| crystal | symmetry | case | theory | work function [eV] |
|---|---|---|---|---|
| (105) B$_{4}$NbW$_{2}$ surface | Immm | - | ML-r2SCAN | 4.50 |
| CoCu2Ge | Pnma | (101) surface | ML-r2SCAN | 4.61 |
| (21$\bar{3}$1) GeInMn$_{2}$Pd$_{4}$ surface | R$\bar{3}$m | - | ML-r2SCAN | 4.33 |
| (110) BaLaSeSn$_{2}$Y surface | I$\bar{4}$m2 | - | ML-r2SCAN+rVV10 | 3.20 |
| (110) Al$_{10}$Os$_{4}$Y$_{5}$ surface | P4/mbm | - | ML-r2SCAN | 3.43 |
| DyAlC4 | Cmmm | (201) surface | ML-r2SCAN | 3.15 |
| Sr2Cu2Zn | Immm | (211) surface | ML-PBEsol | 2.82 |
| (110) Ge$_{2}$SbSr$_{2}$ surface | P4/mbm | - | ML-r2SCAN+rVV10 | 3.16 |
| (310) Ga$_{2}$MnTi$_{2}$ surface | P4/mbm | - | ML-r2SCAN | 4.27 |
| (112) GaSb$_{3}$SnZn surface | I$\bar{4}$m2 | - | ML-r2SCAN+rVV10 | 4.57 |
| (0001) NP$_{5}$Si$_{3}$ surface | P6$_{3}$/mcm | - | ML-r2SCAN | 4.96 |
| (11$\bar{2}$1) GeReSi surface | P3$_{2}$12 | - | ML-r2SCAN | 4.67 |